This thesis concerns BaY2Se4, which has an ML-estimated band gap of 2.39 eV.
This thesis concerns ordered Rb0.8Li0.2Cl, which has an ML-estimated refractive index n of 1.53.
This thesis concerns ZrSi6, which has an ML-estimated melting point of 1300 kelvin.
This thesis concerns ScRh3B0.94Si0.06, which has an ML-estimated indentation hardness of 11.7 GPa.
This thesis concerns AlFe(BiO3)2, which has an ML-estimated band gap of 2.81 eV.
This thesis concerns Sn0.8Co0.2O2, which has an ML-estimated band gap of 3.01 eV.
This thesis concerns H(MnGe)6, which has an ML-estimated Debye temperature of 483 K.
This thesis concerns WI5.7Cl0.3, which has an ML-estimated band gap of 1.43 eV.
This thesis concerns cubic TaSnNi (P2_13), which has an ML-estimated Debye temperature of 295 K.
This thesis concerns Hf7TiO16, which has an ML-estimated thermal conductivity of 2.21 W/(m K).
This thesis concerns hexagonal Zn0.99Sc0.01O [P6_3mc], which has an ML-estimated electronic permittivity of 3.5.
This thesis concerns Nb0.249Mo0.807Co1.844Ni0.1, which has an ML-estimated electrical resistivity of 71 microhm-centimetres.
This thesis concerns Pr3P, which has an ML-estimated Debye temperature of 230 K.
This thesis concerns Te0.95Se0.05, which has an ML-estimated electron affinity EA of 3.94 eV.
This thesis concerns MnAlNi, which has an ML-estimated Debye temperature of 478 K.
This thesis concerns Cs4Sb2PtCl12, which has an ML-estimated band gap of 2.03 eV.